Compound	Space group	System	Method	Remark	Result
BaSr$_2$AlO	P4/mmm, no. 123	(112) slab	ML-r2SCAN	-	NH$_3$ adsorption energy (r2SCAN) -0.8 eV
Cr4Ni4O13F3	C2/m	-	ML-r2SCAN+U	-	electron effective mass 6 m_e
LaZn$_4$In$_2$SiP$_7$	P$\bar{1}$, no. 2	In–Si antisite pair, charge: 0	ML-r2SCAN	-	ΔE for site exchange of a nearby atom pair 0.8 eV
BaSrPd$_4$Al$_2$	P$\bar{6}$m2, no. 187	-	ML-r2SCAN	-	Drude plasma energy ħΩ_p 5.1 eV
glassy Te$_{37}$Si$_{21}$Ge$_{20}$As$_{13}$Se$_9$	-	-	an ML model of a learned potential	-	density 4.5 g/cm³
CuGaS$_2$ (110)/ScNiBi (110) junction	-	-	ML-r2SCAN+rVV10 with HSE06 band edges	-	ΔE$_v$ (film relative to the substrate) -1.2 eV
AgAl$_7$F$_{24}$	I4/mmm, no. 139	-	ML-r2SCAN	-	m$_h$* 6 m_e
Ba$_9$La$_3$Al$_8$In$_{16}$	I$\bar{4}$m2, no. 119	-	ML-r2SCAN	-	bulk modulus B 40 GPa
Ni2Zr3O8	P63mc	-	ML-r2SCANh	-	ε(0) 17
Ca6Pu2ZrCu6Se15	P1	-	ML-r2SCAN	-	m$_h$* 2.2 m_e
Cd$_4$Zn$_{11}$TiSe$_{16}$	I$\bar{4}$2m, no. 121	-	ML-HSE06	-	estimated E$_g$ 1.1 eV
NaTaO$_3$/Ba$_{0.5}$Pb$_{0.5}$Sn$_{0.25}$Ti$_{0.75}$O$_3$ heterojunction on a (001) SrTiO$_3$ substrate	-	-	an ML model of a dielectric-dependent hybrid + spin-orbit coupling	this method failed a lab check	ΔE$_c$ (second layer relative to the first layer) -0.6 eV
CaTi2IrO8	Cmmm	-	ML-r2SCAN	-	r2SCAN electronic dielectric constant 10
Fm-3m HgF2(110) on P-43m Cu3NbSe4(110)	-	-	ML-r2SCAN+rVV10	this method failed a lab check	separation work 1.1 J m-2
C$_{12}$H$_{20}$N$_2$O	P2$_1$, no. 4	-	ML-r2SCAN and r2SCAN+rVV10	-	ε(0) 3.6
Sr2NbV3O12	P4/mcc	-	ML-r2SCAN	-	average LTC at 300 K excluding isotope scattering, from r2SCAN Boltzmann transport calculations 2.3 W/(m·K)
Pb (111) on top of TiO$_2$ (110) (rutile structure)	-	-	ML-r2SCAN+rVV10	this method failed a lab check	ideal work of separation (W$_{sep}$) 0.8 J m-2
SrMo$_3$S$_6$	Amm2, no. 38	-	ML-r2SCAN	-	enthalpy of formation -1.2 eV/atom
Sc3Si2Ge6Rh3O25	P21	-	ML-r2SCAN	-	ε(0) 11
AlAs0.25P0.3125Sb0.4375/InAs0.1875P0.8125 on InP(001)	-	-	ML-HSE06 + spin-orbit coupling	this method failed a lab check	ΔE$_c$ (second layer relative to the first layer) -0.5 eV
K4FeO3	P-1	-	ML-r2SCAN+U+rVV10	without LO-TO splitting	ω$_{max}$(Γ) 596 cm⁻¹
Nd2Se5	Cmcm	-	ML-HSE06	4f levels left out	estimated E$_g$ 0.0 eV
Ca3Nb5Fe6Pd2Pt3	P-1	(100) surface	ML-r2SCAN	-	work function Φ 3.4 eV
RhPdCu	P4/nmm, no. 129	-	ML-r2SCAN	-	estimated E$_g$ 0.0 eV
Hg dissolved in Ta at 850 K	-	-	ML-r2SCAN	-	intergranular segregation free energy -0.5 eV
amorphous Si79La14Al7 oxynitride with 51% N	-	-	ML-r2SCAN+rVV10	a learned potential made the glass	Young's modulus 141 GPa
RaLaCuS3	Cmcm	-	ML-r2SCAN	-	average LTC at 300 K excluding isotope scattering, from r2SCAN Boltzmann transport calculations 1.6 W/(m·K)
Bi$_6$GaCr	P4/mmm, no. 123	-	ML-r2SCAN	-	Drude plasma energy ħΩ_p 4.6 eV
amorphous In61La39 oxide	-	-	ML-r2SCAN	a learned potential made the glass	static relative permittivity 20
amorphous Mg54Al34Sb12 oxide	-	-	ML-r2SCAN	a learned potential made the glass	estimated energy gap including band tails 3.3 eV
Sr$_3$Zn$_4$Si$_2$	C2/m, no. 12	(20$\bar{1}$) slab	ML-r2SCAN	-	surface energy per unit area 0.8 J m-2
In$_{0.1875}$Ga$_{0.8125}$As$_{0.5625}$Sb$_{0.4375}$/AlSb$_{0.4375}$As$_{0.5625}$ heterojunction on a (001) In$_{0.375}$Al$_{0.625}$As substrate	-	-	ML-HSE06 + spin-orbit coupling	this method failed a lab check	ΔE$_v$ (first layer relative to the second layer) 0.5 eV